Machine-learning estimates, not calculations

formula & functional & remark & work per unit area to separate the interface into two free surfaces [J/m²] \\
\hline
Fd-3m SrPd2(111) on Pnma SrV2O6(001) & ML-estimated r2SCAN+rVV10 & this method failed a lab check: work of separation & 1.27 \\
P-3m1 HfTe2(0001) on Pnma Pt2Ge3(100) & ML-estimated r2SCAN+rVV10 & - & 0.95 \\
CuAu-I-type MnPt(001)/body-centered cubic W(110) interface & ML-estimated r2SCAN+rVV10 & - & 4.81 \\
Pmmn RuB2(110) on Im-3m Ta(110) & ML-estimated r2SCAN+rVV10 & - & 5.44 \\